Rough figures, taken from calculations and perturbed at random

formula & system & theory & remark & result \\
\hline
α-Al2O3 & Cl_O substitutional defect directly beside a single Y atom replacing Al & approximate HSE06 & - & +2/+1 charge-state transition energy above the VBM 0.17 eV \\
wurtzite GaN & nearest-neighbour configuration of one F atom in an interstitial position and Mn substituting for Ga & approximate HSE06 & Mn_Ga–F_i can rearrange into a lower defect & +1/0 level relative to the VBM 0.62 eV \\
4H-SiC & Mg atom occupying a Si site next to a Si vacancy & approximate HSE06 & Mg_Si–v_Si(-3) can rearrange into a lower defect; Mg_Si–v_Si(-4) may not be converged; Mg_Si–v_Si can rearrange into a lower defect & transition level above valence band (-3/-4) 3.43 eV \\
bixbyite Y2O3 & complex of substitutional aluminum on the yttrium sublattice and a Zr_Y substitution & approximate HSE06 & - & E(0/-1) − E_VBM 5.21 eV \\
alpha-quartz SiO2 & C replacing a Si atom paired with an extra, interstitial H atom & approximate HSE06 & - & (+1/-1) level measured from the valence band maximum 5.02 eV \\